Estimates for ideal, clean interfaces

Pm-3m SmRh(110) on top of R-3m cadmium cyanamide (11-20) was studied in ML-predicted r²SCAN+rVV10 (remark: this method failed a lab check: work of separation), where its work of separation equals 1.8 J/m².
Im-3m molybdenum(110) on top of P6_3mc cadmium selenide (10-10) was studied in ML-predicted r²SCAN+rVV10 (remark: this method failed a lab check: work of separation), where its work of separation equals 1.9 J/m².
Within ML-predicted r²SCAN+rVV10, Pm-3m MgAg(110) on top of P-3m1 nickel ditelluride (0001) is found to have a work of separation of 1.2 J/m².
Within ML-predicted r²SCAN+rVV10, Fm-3m Co2MnAl(110) on top of Fm-3m vanadium nitride (100) is found to have a work of separation of 3 J/m².
Within ML-predicted r²SCAN+rVV10, I-4 CZTS(100) on top of I-42m NiSi3P4(100) is found to have a work of separation of 2.3 J/m².
Within ML-predicted r²SCAN+rVV10, P4_2/nmc hafnium oxide (100) on top of P-31m barium antimonate (10-12) is found to have a work of separation of 2.1 J/m².
P6/mmm LaGa2(10-12) on P4/nmm NdSF(001) was studied in ML-predicted r²SCAN+rVV10 (remark: this method failed a lab check: work of separation), where its work of separation equals 1.3 J/m².
Within ML-predicted r²SCAN+rVV10, P6_3/mmc titanium silicon carbide (0001) on top of P6/mmm La10Si8O3(10-10) is found to have a work of separation of 2.7 J/m².
Within ML-predicted r²SCAN+rVV10, Fm-3m thorium mononitride (100) on top of P6_3/mmc lutetium(0001) is found to have a work of separation of 2.2 J/m².
P6_3/mmc zinc(0001) on top of R-3m HgIn(10-14) was studied in ML-predicted r²SCAN+rVV10, where its work of separation equals 1.1 J/m².
Pm-3n Nb3Au(111) on F-43m ZnS(111)B was studied in ML-predicted r²SCAN+rVV10 (remark: this method failed a lab check: work of separation), where its work of separation equals 2.4 J/m².
Within ML-predicted r²SCAN+rVV10, a lithium(110) coating on K-terminated cubic perovskite-structured potassium magnesium fluoride (001) (remark: this method failed a lab check: a work of adhesion's change between two substrates) is found to have a work of separation of 0.5 J/m².
P4/mmm CuAu(110) on top of P6_3/mmc molybdenum disulfide (0001) was studied in ML-predicted r²SCAN+rVV10 (remark: this method failed a lab check: work of separation), where its work of separation equals 0.8 J/m².
Within ML-predicted r²SCAN+rVV10, Cmce BaB2Se6(001) on top of Pbam Bi2Al4O9(010) is found to have a work of separation of 0.2 J/m².
Fm-3m lead(110) on top of P4_2/mnm manganese(II) fluoride (110) was studied in ML-predicted r²SCAN+rVV10 (remark: this method failed a lab check: work of separation), where its work of separation equals 0.5 J/m².
Pm-3n V3Sb(110) on top of I4/mcm diiron boride (101) was studied in ML-predicted r²SCAN+rVV10, where its work of separation equals 5.7 J/m².
Within ML-predicted r²SCAN+rVV10, I4/mmm molybdenum disilicide (001) on top of P6_3/mmc nickel arsenide (10-10) is found to have a work of separation of 1.9 J/m².
Pm-3m FeCo(110) on R-3m HgIn(11-20) was studied in ML-predicted r²SCAN+rVV10, where its work of separation equals 2.3 J/m².
Within ML-predicted r²SCAN+rVV10, Cmcm Gd3NbO7(010) on top of P-43m Cu3VS4(100) is found to have a work of separation of 0.9 J/m².
P6_3/mmc manganese antimonide (10-10) on top of P4/nmm lanthanum copper oxyselenide (100) was studied in ML-predicted r²SCAN+rVV10 (remark: this method failed a lab check: work of separation), where its work of separation equals 0.6 J/m².
I4/mmm Na2HgO2(001) on P63mc GaN(10-10) was studied in ML-predicted r²SCAN+rVV10, where its work of separation equals 0.9 J/m².
Within ML-predicted r²SCAN+rVV10, Sc(0001) on TiN(001) (rock salt structure) (remark: this method has passed no lab check, and failed one on pairs that react) is found to have a work of separation of 2.6 J/m².
Fd-3m LaNi2(111) on top of Fd-3m dititanium carbide (111) was studied in ML-predicted r²SCAN+rVV10, where its work of separation equals 2.9 J/m².
P6_3/mmc trititanium aluminide (10-10) on top of I4/mcm Pt3Ge(211) was studied in ML-predicted r²SCAN+rVV10, where its work of separation equals 5.3 J/m².
P6/mmm vanadium diboride (10-12) on top of Pm-3m SrMg(110) was studied in ML-predicted r²SCAN+rVV10, where its work of separation equals 2.2 J/m².
P-3m1 CaI2(0001) on F-43m GaP(110) was studied in ML-predicted r²SCAN+rVV10, where its work of separation equals 0.2 J/m².
Within ML-predicted r²SCAN+rVV10, Pm-3m LiTl(111) on top of Pm-3m FeNi3(111) is found to have a work of separation of 2.2 J/m².
Within ML-predicted r²SCAN+rVV10, F-43m zinc sulfide (110) on top of Pnma Ca3AsN(100) is found to have a work of separation of 1.4 J/m².
Within ML-predicted r²SCAN+rVV10, R-3m bismuth(01-12) on top of Cmcm CsCuO(110) (remark: this method failed a lab check: work of separation) is found to have a work of separation of 0.3 J/m².
Immm K2PtS2(011) on F-43m CdSe(100) was studied in ML-predicted r²SCAN+rVV10, where its work of separation equals 0.7 J/m².
P-3m1 CaMg2Bi2(10-11) on top of P4_2/mnm manganese(II) fluoride (101) was studied in ML-predicted r²SCAN+rVV10, where its work of separation equals 0.8 J/m².
Within ML-predicted r²SCAN+rVV10, Pm-3n V3Ge(110) on top of F-43m boron arsenide (110) (remark: this method failed a lab check: work of separation) is found to have a work of separation of 4.2 J/m².